Estimates, from a fitted model

# ML-estimated formation enthalpy [eV/atom]; ML-estimated Debye temperature θ_D [K]; ML-estimated bulk modulus [GPa]; ML-estimated volume per atom [Å³/atom]
ErBrO -3.28, 230, 45, 20.0
Na2Pd3Se3S -0.65, 200, 48, 20.6
CdHOF -1.67, 301, 63, 11.27
Ca3Mn2Te6 -1.17, 192, 37, 29.8
NaFeH2CO5 -1.54, 442, 59, 10.15
MgOs2 (P63/mmc, No. 194) 0.02, 303, 220, 15.68
Cr1.96S1.2Se1.8 -0.79, 305, 61, 18.18
Ba3Sm2Sc2Ti3O15 -3.59, 479, 140, 13.33